Surrogate-model predictions

- m-HfO₂, H–Ni defect pair (Hᵢ–Niᵢ): ML-estimated hybrid DFT (HSE06) (remark: shallow levels aren't counted) (-2/-3) CTL below the CBM 0.01 eV